Surrogate-model predictions for known or invented materials:

| Formula | Theory | Remark | Energy of formation [eV atom⁻¹] |
|---|---|---|---|
| Cu41Fe28Hf12P19 metallic glass | ML-r2SCAN | a learned potential made the glass | -0.19 |
| amorphous 68.6HfO2·16.3B2O3·15.1MgO | ML-r2SCAN+rVV10 | a learned potential made the glass | -3.36 |